Estimates for ideal, clean interfaces

We ran surrogate r²SCAN+rVV10 on orthorhombic Ta₅B₆ (010) on cubic CuAu₃ (110) and found that its ideal work of separation is 3.3 J/m².
We ran surrogate r²SCAN+rVV10 on I4/m Ta4N5(001) on C2/m HgCdO2(11-1) (remark: this method failed a lab check: work of separation) and found that its ideal work of separation is 3.4 J/m².
We ran surrogate r²SCAN+rVV10 on R-3m LiPb(10-11) on P63/m Nb3Se4(10-10) and found that its ideal work of separation is 1.3 J/m².
We ran surrogate r²SCAN+rVV10 on cubic LaMg (110) on hexagonal ScB₂ (10-11) and found that its ideal work of separation is 2.3 J/m².
When P21/c Bi2O3(010) on Fm-3m AgBr(100) is calculated with surrogate r²SCAN+rVV10, the ideal work of separation is 0.4 J/m².
We ran surrogate r²SCAN+rVV10 on trigonal PtSe₂ (0001) on cubic VRh₃ (100) and found that its ideal work of separation is 2.3 J/m².
We ran surrogate r²SCAN+rVV10 on tetragonal CuAu (101) on cubic Si (110) (remark: this method failed a lab check: work of separation) and found that its ideal work of separation is 2.5 J/m².
We ran surrogate r²SCAN+rVV10 on Fm-3m MnS(100) on I4/mmm SrO2(001) and found that its ideal work of separation is 1 J/m².
We ran surrogate r²SCAN+rVV10 on tetragonal W₂B (211) on cubic BaNbO₃ (100) and found that its ideal work of separation is 2.7 J/m².
When hexagonal ZnS (10-10) [4H polytype] on trigonal MgCl₂ (0001) is calculated with surrogate r²SCAN+rVV10, the ideal work of separation is 0.2 J/m².
When I4/mcm KInTe2(100) on R-3m Sb2Te2Se(0001) is calculated with surrogate r²SCAN+rVV10, the ideal work of separation is 0.2 J/m².
We ran surrogate r²SCAN+rVV10 on Pm-3m SmRh(100) on P213 PtAl(111) and found that its ideal work of separation is 4 J/m².
We ran surrogate r²SCAN+rVV10 on rhombohedral RbNdO₂ (10-14) on trigonal CaCd₂As₂ (10-11) and found that its ideal work of separation is 0.6 J/m².
When orthorhombic Ba₂PdF₆ (100) on tetragonal ZnGa₂Te₄ (100) is calculated with surrogate r²SCAN+rVV10, the ideal work of separation is 0.3 J/m².
When Im-3m W(110) on Pm-3m HoTl(110) is calculated with surrogate r²SCAN+rVV10, the ideal work of separation is 3.3 J/m².
We ran surrogate r²SCAN+rVV10 on orthorhombic Sr₃GeO (100) on rhombohedral GaF₃ (10-14) and found that its ideal work of separation is 1.8 J/m².